Machine-learning estimates, not calculations

GaN, complex of a N interstitial and Mo at the Ga position by ML-HSE06 hybrid DFT -> E_bind (positive if bound) for neutral defects 1.98 eV
3C-SiC, complex of Sb at the C position and F at the Si position by ML-predicted HSE06 hybrid DFT (remark: shallow levels aren't counted) -> (0/+) donor level above the valence band 1.35 eV
Si, complex of an interstitial Li atom and an interstitial Cr atom by estimated HSE06 hybrid DFT -> E_bind (positive if bound) for neutral defects 0.34 eV
m-HfO2, complex of an interstitial Ni atom and Zr at the Hf position by ML-predicted HSE06 hybrid DFT (remark: shallow levels aren't counted) -> (2+/3+) triple donor level above the valence band 1.02 eV
AlN, complex of an interstitial H atom and In at the Al position by estimated HSE06 hybrid DFT -> E_bind (positive if bound) for In(Al)^× + H(i)′ ⇌ (In(Al)-H(i))′ 0.19 eV
β-Ga2O3, complex of Fe at the Ga position and Cu at the Ga position by ML-HSE06 hybrid DFT (remark: shallow levels aren't counted) -> (+/2+) double donor level above the valence band 0.24 eV
α-quartz SiO2, complex of Ge at the Si position and As at the O position by ML-HSE06 hybrid DFT -> E_bind (positive if bound) for n-type limit, E_F = E_c 0.34 eV
HfZrO4 (Pc), Sr on Zr's site next to Zn on Zr's site, an ordered alloy by estimated HSE06 hybrid DFT -> E_bind (positive if bound) for E_F = E_v + E_g/2 -0.34 eV
2H-WSe2 (P63/mmc), Hf on W's site next to P on Se's site by ML-predicted HSE06 hybrid DFT -> E_bind (positive if bound) for neutral defects 0.27 eV
zinc-blende ZnS (F-43m), interstitial Sn (Sn(i)) diffusion, q=+4 by ML-predicted r2SCAN meta-GGA -> migration barrier 1.9 eV
rutile GeO2 (P42/mnm), interstitial Mn (Mn(i)) diffusion, q=+1 by ML-estimated r2SCAN meta-GGA -> migration barrier 0.75 eV
β-Si3N4 (P63/m), B on Si's site next to a vacancy of Si by ML-predicted HSE06 hybrid DFT -> E_bind (positive if bound) for B(Si)^× + V(Si)^× ⇌ (B(Si)-V(Si))^× 1.29 eV